Estimated by a model fitted to DFT

[ML-r2SCAN+rVV10] CuPd (110)/B-terminated TiB2 (0001) (remark: this method has passed no lab check, and failed one on pairs that react): interfacial cleavage energy = 4.2 J m-2
[ML-r2SCAN+rVV10] Cr3C2 (001) (Pnma)/HoTe (100) (Fm-3m) junction: work of separation (WoS) = 2.3 J m-2
[ML-r2SCAN+rVV10] Cm ScAl3N4(010) [wurtzite (11-20)] on Pnnm FeP2(010): work of separation (WoS) = 2 J m-2
[ML-r2SCAN+rVV10] Ti (0001)/Y2SiO5 (−111) (remark: this method failed a lab check: a work of adhesion's change between two substrates): interfacial cleavage energy = 2 J m-2
[ML-r2SCAN+rVV10] LiPb (01-12) (R-3m)/HfIr3 (100) (Pm-3m) junction: work of separation (WoS) = 3.1 J m-2
[ML-r2SCAN+rVV10] I4/mcm Fe2B(101) on R-3c Zr3O(11-23): work of separation (WoS) = 4.2 J m-2
[ML-r2SCAN+rVV10] Ti3B4 (001) (Immm)/InGaAs2 (100) (P-4m2) [zincblende (110)] junction (remark: this method failed a lab check: work of separation): work of separation (WoS) = 2.2 J m-2
[ML-r2SCAN+rVV10] CrB (010) (Cmcm)/ZrN (100) (Fm-3m) junction: work of separation (WoS) = 2.9 J m-2